Machine-learning estimates, not calculations

| formula | method | remark | ideal work of separation [J/m²] |
|---|---|---|---|
| WSi2(001)/TiO2(100) (P4_2/mnm) stack | ML-r²SCAN+rVV10 | this method failed a lab check: work of separation | 1.73 |
| Fm-3m LuS(100) on I-42d CuGaS2(110) | ML-r²SCAN+rVV10 | this method failed a lab check: work of separation | 1.3 |
| BaTe(100)/InSiTe3(0001) stack | ML-r²SCAN+rVV10 | - | 0.37 |
| Cmcm ScGe(001) on Pm-3n Nb3Sn(111) | ML-r²SCAN+rVV10 | - | 2.83 |
| Co2FeGa(100)/NdCd(110) stack | ML-r²SCAN+rVV10 | - | 3.01 |
| Cmcm HfGe2(010) on Pm-3m ThRh3(110) | ML-r²SCAN+rVV10 | - | 4.17 |
| Na(110) on TiB(101) (FeB structure) | ML-r²SCAN+rVV10 | this method has passed no lab check, and failed one on pairs that react | 1.34 |
| Y4C5(010)/Mg2Si(110) stack | ML-r²SCAN+rVV10 | this method failed a lab check: work of separation | 1.83 |
| HfB2(10-11)/RuAl2(001) stack | ML-r²SCAN+rVV10 | this method failed a lab check: work of separation | 3.19 |
| TaP(101)/HfSiO4(100) stack | ML-r²SCAN+rVV10 | this method failed a lab check: work of separation | 1.43 |
| ThSe(100)/YCu5(0001) stack | ML-r²SCAN+rVV10 | - | 1.85 |
| Pm-3m ErMg(111) on Pnma YFeO3(110) | ML-r²SCAN+rVV10 | this method failed a lab check: work of separation | 3.3 |
| ScPt(110)/TiSi(210) stack | ML-r²SCAN+rVV10 | - | 2.63 |
| AlSb(110)/ScAlO3(100) stack | ML-r²SCAN+rVV10 | - | 0.91 |
| Pt3Ge2(100)/CaSb2O6(10-11) stack | ML-r²SCAN+rVV10 | this method failed a lab check: work of separation | 1.35 |
| BaMoO3(111)/Li(111) stack | ML-r²SCAN+rVV10 | - | 1.71 |